Q: What does ML-r2SCAN give for Ba₂GaNbO₆ in C2/m?
A: The phonon free energy at 100 K is 54.7 meV/atom.